Estimated by a model fitted to DFT

{"compound": "CuSe₂(001) (Pnnm)/Pm(0001) (P6₃/mmc)", "method": "estimated r2SCAN+rVV10", "work of separation W_sep [J m-2]": 3.27}
{"compound": "Mo₅Si₃(101) (I4/mcm)/Tm(101̄0) (P6₃/mmc)", "method": "estimated r2SCAN+rVV10", "work of separation W_sep [J m-2]": 3.51}
{"compound": "SrZrO₃(010) (Pnma)/RbGeI₃(100) (Pm3̄m)", "method": "estimated r2SCAN+rVV10", "work of separation W_sep [J m-2]": 0.7}
{"compound": "I4/mcm Zr2Ni(211) on Cmcm YSi(010)", "method": "estimated r2SCAN+rVV10", "work of separation W_sep [J m-2]": 2.41}
{"compound": "Pna21 CdP2(100) on P2/c Lu2WO6(100)", "method": "estimated r2SCAN+rVV10", "work of separation W_sep [J m-2]": 0.88}
{"compound": "HfRu(110) (Pm3̄m)/ScN(100) (Fm3̄m)", "method": "estimated r2SCAN+rVV10", "remark": "this method failed a lab check: work of separation", "work of separation W_sep [J m-2]": 2.17}
{"compound": "Cmcm CrB(010) on Fm-3m GeTe(100)", "method": "estimated r2SCAN+rVV10", "remark": "this method failed a lab check: work of separation", "work of separation W_sep [J m-2]": 2.89}
{"compound": "TiSi₂(010) (Fddd)/Mg₂V₂O₇(001) (P1̄)", "method": "estimated r2SCAN+rVV10", "remark": "this method failed a lab check: work of separation", "work of separation W_sep [J m-2]": 1.12}
{"compound": "Ti₂Se(110) (Pnnm)/ZrO₂(111) (Fm3̄m)", "method": "estimated r2SCAN+rVV10", "remark": "this method failed a lab check: work of separation", "work of separation W_sep [J m-2]": 2.14}
{"compound": "Cs₂O(0001) (R3̄m)/GeTe(111) (Fm3̄m)", "method": "estimated r2SCAN+rVV10", "work of separation W_sep [J m-2]": 0.45}
{"compound": "Zr₅Te₆(101̄0) (P3̄m1)/Pd₄S(110) (P4̄2₁c)", "method": "estimated r2SCAN+rVV10", "work of separation W_sep [J m-2]": 2.7}
{"compound": "NiAl(110) on B2O3(01−11) (trigonal boria structure)", "method": "estimated r2SCAN+rVV10", "remark": "this method failed a lab check: a work of adhesion's change between two substrates", "work of separation W_sep [J m-2]": 0.54}